Estimated by a model fitted to DFT

formula; space group; case; functional; result
3C-SiC; -; complex formed by an O atom occupying a C lattice site and a Mg atom occupying a C lattice site; ML-predicted HSE06 hybrid DFT; binding energy (positive if they attract) (Fermi level at mid-gap) 1.96 eV
monoclinic HfO2; P21/c; Ni on Hf's site next to P on O's site; surrogate HSE06 hybrid DFT; binding energy (positive if they attract) (Ni_Hf(-2) + P_O(+1) → Ni_Hf–P_O(-1)) 2.17 eV